Rough figures, taken from calculations and perturbed at random.

For S on the O site adjacent to Al on the Ga site (S_O–Al_Ga) in monoclinic Ga₂O₃, the (2+/0) CTL above the VBM expected from approximate PBE0 is 1.4 eV.
The change in the band offsets of In₀.₅Ga₀.₅As relative to InP obtained with approximate r2SCAN meta-GGA for B in place of Ga or In at the interface of In0.5Ga0.5As on InP(001) (0.72×10¹⁴ per cm²) is 0.0 eV.
Based on approximate r2SCAN meta-GGA, the solute segregation energy at the strongest trapping site for Si in Rh at 700 K is estimated at about -1.10 eV.
Next is Hf-vacancy-assisted migration of Hf-site Ti in HfO₂ (No. 14, monoclinic, charge state -4), where approximate r2SCAN meta-GGA puts the upper-bound migration energy E_m parallel to the (1 0 0) plane at about 2.22 eV.
System: the H interstitial at the interface between GaAs and the Ge(001) substrate (sheet concentration of 1.55×10¹⁴ atoms/cm²) (remark: another sort of site lies lower); functional: approximate HSE06 hybrid DFT; partition energy ΔE_part (GaAs − Ge): 0.36 eV.
Based on approximate HSE06 hybrid DFT, the segregation energy relative to bulk silicon for the Cu interstitial at the interface between GaP and the Si(001) substrate (sheet concentration of 1.69×10¹⁴ atoms/cm²) is estimated at -0.05 eV.
At the approximate HSE06 (VASP, unrelaxed) level, the change in electron Schottky barrier height for P for Si in the film (site 24, with 7 Ti and 2 Si as neighbours) at a contact of amorphous Ti0.50Si0.50 on Si, wide sample 6 is about -0.08 eV.
Note on Zn on the In site adjacent to Zn on the In site (Zn_In–Zn_In) in cubic InP (No. 216): lowest obtained energy ΔE_min at 5.91 Å defect spacing and charge -2, measured from the closest-pair configuration with approximate r2SCAN meta-GGA is about -0.3 eV.
Approximate HSE06 hybrid DFT ΔE_m for 3D migration for Pd migration by the interstitial mechanism in TiO2 (I41/amd, anatase, charge +2): 1.04 eV.
At the approximate HSE06 hybrid DFT level, the pair binding energy for neutral pair from neutral constituents (positive means attraction) for Ge on the Y site adjacent to Al on the Y site (Ge_Y–Al_Y) in cubic Y₂O₃ (No. 206) is 0.4 eV.
[approximate r2SCAN meta-GGA] The lowest obtained energy ΔE_min at 5.45 Å defect spacing and charge 0, measured from the closest-pair configuration for Ga on a lattice site adjacent to As on a lattice site (Ga_Si–As_Si) in c-Si is about 0.7 eV.
Approximate HSE06 hybrid DFT | the F interstitial at the interface between Si₀.₇₅Ge₀.₂₅ and the Si(110) substrate (sheet concentration of 1.19×10¹⁴ atoms/cm²) (remark: the alloy is an ordered stand-in) | segregation energy relative to bulk silicon | about -0.03 eV
For the electron barrier height of the PdGa/diamond(110) interface (remark: this method failed its lab check), approximate r²SCAN with HSE06 band edges yields about 4.30 eV.
This section concerns the Zn₀.₈₇₅Cd₀.₁₂₅Se₀.₆₈₇₅Te₀.₃₁₂₅/Hg₀.₆₈₇₅Zn₀.₃₁₂₅S₀.₈₇₅Te₀.₁₂₅ heterojunction grown on InP(110), whose conduction band offset of Hg₀.₆₈₇₅Zn₀.₃₁₂₅S₀.₈₇₅Te₀.₁₂₅ with respect to Zn₀.₈₇₅Cd₀.₁₂₅Se₀.₆₈₇₅Te₀.₃₁₂₅ in approximate HSE06 + spin-orbit coupling is -1.16 eV.
In approximate r²SCAN+rVV10, the work per unit area to separate the interface into two free surfaces associated with a film of Tm₂O₂S(0001) on BaF₂(111) is about 0.7 J/m².
Method: approximate LDA (VASP, on a learned potential's structure); property: ΔE_seg per defect; structure: a Σ9(114) copper bicrystal with carbon impurities occupying interstitial voids 1 and 2 of the boundary; value: -0.39 eV.
